compound  symmetry  theory  bulk resistivity at room temperature [μΩ cm]
ThIn14Ir12  R-3m, #166  ML-r2SCAN  33.4
Ni5InSi  P-1, #2  ML-r2SCAN  14.4
SrMn9Zn4  I4/mcm, #140  ML-r2SCAN  105
YZn5PRu2  Pbcm, #57  ML-PBEsol  50
ErCuAl4  I4/mmm  ML-r2SCAN  12.1
LaNi2In5  Immm  ML-r2SCAN  16.5
VSi4NiW  Immm  ML-PBEsol  30.8
Zr3PdB5  R32, #155  ML-r2SCAN  34.3
EuYAs2  Imma  ML-PBEsol  36.7
Ba3Ho9CuHg3Pd8  Pm, #6  ML-PBEsol+SOC  69
NaBa3In  Cmcm  ML-r2SCAN  105
TbZrGe  I4/mmm, #139  ML-r2SCAN  62
BaAlGe3  I4mm, #107  ML-PBEsol  18.2
Hf9Al4In8Ge12As3  P1, #1  ML-r2SCAN  33.4
YRhGe2  I-4m2  ML-PBEsol  38.9
ScZrGe2  P2/c  ML-PBEsol  30.6
TaNb7FeMo24W7  P1, #1  ML-r2SCAN  11.9
Y3Ni13B2  P21/m, #11  ML-r2SCAN  28.4
Cu2Pd  Pnma, #62  ML-r2SCAN  3.14
HfPdTl  P-62m, #189  ML-r2SCAN  79
Er3Cu4Si4  Immm  ML-r2SCAN  19.0
NiPt  P4/mmm  ML-r2SCAN  4.7
GdCoB2  Cmcm  ML-PBEsol  31.1
Y3RuRh2  P4/mmm, #123  ML-r2SCAN  6.9